Approximate values from a learned model for possibly hypothetical materials (not simulated directly)

Within ML-r²SCAN+rVV10, Fm-3m PbSe(111) on top of I4/mmm Ba2ZnN2(001) is found to have an interface dipole of 2.30 eV.
Within ML-r2SCAN, monoclinic Nb6Al3Si2Sn4 in P2/m, #10 is found to have a reflectance (450 nm) of 49.2 %.